Estimates, from a fitted model

# ML-estimated C44 [GPa]; ML-estimated volume per atom [Å³]; ML-estimated bulk modulus B [GPa]; ML-estimated thermal conductivity [W/(m K)]
ZrTiAl2: 82 17.91 102 25.9
NbNiSb: 63 17.70 142 7.7
AlNi7: 122 11.15 184 63
ScTb: 26.7 28.3 46.6 10.7
CeCsF7Li2: 14.6 15.17 30.0 1.48
Er6Zr6Fe3BO27: 63 11.97 174 2.42
HoB2CO2: 54 10.85 134 6.6
In0.1Sn0.9: 17.7 27.1 47.8 25.6
LaCu: 17.0 24.4 47.5 20.1
CoAg3F5: 16.2 13.62 72 1.11
KZnVO4: 17.6 16.08 37.5 1.99
ScZnO3: 65 11.24 177 8.1
YbTa3: 34.9 20.7 124 14.4
Ni0.6CoPd0.4Cr: 121 12.13 175 22.5
Ce2Ti2O7: 69 12.56 161 1.95
NdEu9Ga6P13: 31.9 23.9 59 2.00
Fe0.06Ni0.94: 130 10.96 192 100
CoBr3: 5.6 26.4 14.9 1.28
Rh2O: 52 12.09 224 32.3
Rh2Mn1.6Sb0.4: 90 14.54 163 21.8
PdCuO3: 47.2 10.63 137 8.5
Ca0.12Mn2.43Al1.98Fe0.47Si0.18Ge2.82O12: 86 10.39 172 3.25
Zn10.2048As0.4252Co2.34: 48.4 14.06 109 22.2
Ni0.93Au0.07: 117 11.31 187 105